Machine-learning estimates, not calculations

HfO2 [Pca21], Mn on Hf's site next to interstitial Ni / surrogate HSE06 / binding energy (> 0 is attractive) for neutral defects 2.19 eV
theta-Al2O3 [C2/m], F on O's site next to interstitial Cr / surrogate HSE06 / binding energy (> 0 is attractive) for (F_O-Cr_i)•••• from F_O• + Cr_i••• -1.42 eV